Neural-network predictions for real and hypothetical materials.

Ho3AsSeS (space group C2/m, monoclinic) by ML-r2SCAN, quasi-harmonic to first order → mean linear thermal expansion coefficient at 300 K from r2SCAN 10.9 ×10⁻⁶ K⁻¹
amorphous magnesium silicon barium oxide (Mg0.58Si0.39Ba0.03O1.39) by ML-r2SCAN+rVV10 (remark: a learned potential made the glass) → energy of formation -3.01 eV atom⁻¹